Every entry in this file is a machine-learned estimate of what the listed functional would return, not a calculated or measured result. Some random noise has been added.

The ML-DFT-HSE06 data give the interstitial-to-cluster binding energy for one chlorine atom in an interstitial position added to a monovacancy with three Sb substituted in its first shell in diamond cubic Si (remark: all defects neutral) as 2.43 eV.
The table lists the ML-DFT-r2SCAN relaxed separation work for an interface holding hydrogen at 0.82 monolayer coverage between Os(0001) and TaN(10-11) (ε-TaN structure) (remark: not checked against measurements) as about 1.6 J/m².
Using ML-DFT-HSE06, we find that the association energy (energy released on pairing) for neutral defects for Br on O's site next to interstitial Ni in wurtzite ZnO (P63mc) is -0.6 eV.
For tellurium on the Si sublattice in the interfacial region of ZrOs/Si(100) (remark: an idealized interface), ML-DFT-r2SCAN gives the interfacial segregation energy as -2.1 eV.
Estimated interfacial work of separation for the Rh(001)/ScPO4(100) (zircon type) interface with a sheet density of 6.1e14 hydrogen atoms per cm² (remark: this method failed a lab check: a work of adhesion's change between two substrates) (ML-r²SCAN+rVV10): 0.71 J/m².
Turning to the Ti interstitial adjacent to Ag replacing Ga in wurtzite gallium nitride, the ML-DFT-HSE06 E_bind (neutral pair from neutral constituents, energy released on pairing) amounts to about 4.79 eV.
The ML-DFT-r2SCAN data give the best-site segregation energy (interface minus semiconductor interior) for iron at an interstitial site sitting between the LaSe (relaxed from COD 1539378) film and the Si(111) surface (remark: an idealized interface) as -1.3 eV.
Evaluating the total complex binding energy (summed formation energies of the neutral constituents minus that of the neutral cluster) for the dopant-decorated vacancy S2MgV in Si-I with ML-DFT-HSE06 gives 7.71 eV.
With the ML-r²SCAN+rVV10 functional, the work of separation (relaxed, with the impurity staying on whichever surface gives the lower energy) for the Cr(110)/NiGe(210) (MnP type) interface after the addition of 8.0e14 silicon atoms per square centimetre (remark: this method has passed no lab check, and failed one on pairs that react) works out to 2.53 J/m².
Note on the TiN(001)/Ta2C(01-12) (anti-CdI2 type) interface with 7.4e14 atoms/cm² of chlorine (remark: not checked against measurements): relaxed separation work with ML-DFT-r2SCAN is 0.3 J/m².
When the arsenic-on-Si substitution located at the Si(110)/ScRh3 boundary (remark: an idealized interface) is treated with ML-DFT-r2SCAN, the minimum segregation energy (interface minus semiconductor interior, at the most favourable site) is -1.4 eV.
The ML-DFT-HSE06 result for the binding energy Eb (energy released on pairing) for neutral pair from neutral constituents of the (Y_Si–Be_Ge) defect complex in zincblende Si0.5Ge0.5 (compositionally ordered alloy) is 1.9 eV.
For reference, the ML-DFT-HSE06 binding energy (positive if they attract) (between neutral defects) for a niobium-for-silicon substitution paired with the aluminum interstitial in hafnon (hafnium(IV) silicate) is 0.19 eV.
The ML-r²SCAN+rVV10 data give the separation energy per unit area (after relaxation, impurity kept on the side that minimizes the energy) for the interface between Au(111) and SnO2(110) (rutile type) containing carbon at a dose of 9.3e14 cm^-2 (remark: this method failed a lab check: a work of adhesion's change between two substrates) as 0.37 J/m².
In this work, the binding energy (neutral defects, isolated defects minus complex) for a pair made of a molybdenum interstitial defect and a palladium interstitial defect (Mo$_{i}$–Pd$_{i}$) in B3 AlAs at the ML-DFT-HSE06 level is 0.7 eV.
Density functional theory with ML-DFT-r2SCAN puts the relaxed work of separation for Os(0001)/C-terminated WC(0001) (tungsten carbide type) with a sheet density of 4.6e14 nitrogen atoms per cm² between film and substrate (remark: not checked against measurements) at 4.44 J/m².
Note on a cobalt–manganese defect pair (Co_i–Mn_i) in θ-aluminum oxide (#12): association energy (energy released on pairing) for neutral defects with ML-DFT-HSE06 is about 2.45 eV.
